Machine-learning estimates, not calculations

Crystal & Method & Remark & Work of separation [J/m²] \\
\hline
Tb(101̄1)/TiAlN₂(001) [rock salt (100)] interface & ML-estimated r2SCAN+rVV10 & - & 2.4 \\
Nb₂AlC(0001)/TeO₃(0001) interface & ML-estimated r2SCAN+rVV10 & this method failed a lab check: work of separation & 6.97 \\
TiRu(100)/BiSe₂(100) interface & ML-estimated r2SCAN+rVV10 & this method failed a lab check: work of separation & 3.44 \\
AgScO₂(0001)/Sr₃V₂O₈(0001) interface & ML-estimated r2SCAN+rVV10 & - & 1.36 \\